Q: What does ML-r²SCAN give for Gd3Al5O12 (space group P-3m1) (at 300 K)?
A: The κ$_{lat}$ without phonon-isotope scattering is 7 W/m-K.

Q: What does ML-r2SCAN+rVV10 give for Cs2CdGeO4 (space group Pca21) (temperature: 300)?
A: The lattice contribution to the thermal conductivity at 300 K (directional average, single isotope per element, r2SCAN + BTE) is 0.8 W/m-K.

Q: What does ML-r²SCAN give for K$_4$GeO$_4$ (space group No. 2) (at a temperature of 300 K)?
A: The κ$_{lat}$ without phonon-isotope scattering is 1.1 W/m-K.

Q: What does ML-r²SCAN give for ordered Ge$_{0.5}$Sn$_{0.5}$S$_2$ (space group No. 82)?
A: The lattice contribution to the thermal conductivity at 300 K (directional average, single isotope per element, r2SCAN + BTE) is 4 W/m-K.